Estimates from a network trained on simulations for known or invented materials

We ran ML-r²SCAN+rVV10 on monolayer PbI2 on Ga(010) and found that its ideal work of separation (unrelaxed) is 0.2 J/m2. When the (0001) surface of IrTi2B3 (P-3m1) is calculated with ML-DFT (r2SCAN), the r²SCAN ΔE_ads(H) is -0.3 eV. When TiGe6P6Rh2 (C2/c) is calculated with ML-DFT (r2SCAN), the K0 is 115 GPa. We ran ML-r²SCAN+rVV10 on the (001) surface of HgMgS2 (P-4m2) and found that its valence band maximum below the vacuum level is 6.3 eV. When the AlGaN (Al fraction 0.5)/In0.0625Al0.1875Ga0.75N heterojunction, pseudomorphic on In0.0625Ga0.9375N(0001) is calculated with ML-HSE06+SOC (remark: this method failed a lab check), the Ec(In0.0625Al0.1875Ga0.75N) - Ec(Al0.5Ga0.5N) is -0.5 eV. When the Ir(001)–Sr-terminated SrHfO3(101) interface is calculated with ML-r²SCAN+rVV10 with HSE06 band edges, the Ec − EF at the interface is 2.7 eV. We ran ML-DFT (r2SCAN) on Pd3MgIn2As4 (P-4m2) and found that its predicted band-gap energy is 0.0 eV. When NiSb on top of InAlAs2(110) is calculated with ML-DFT (r2SCAN), the specific interface energy γi is 0.8 J/m2.